Values estimated by a neural network for materials that may not exist

| Compound | Theory | n-type barrier height [eV] |
|---|---|---|
| interface between Sc(0001) and Al<sub>2</sub>O<sub>3</sub>(01−12) (corundum type) | ML-r2SCAN+rVV10 with HSE06 band edges | 3.03 |
| Sc(0001) on KTaO3(110) (cubic perovskite structure) | ML-r2SCAN+rVV10 with HSE06 band edges | -0.44 |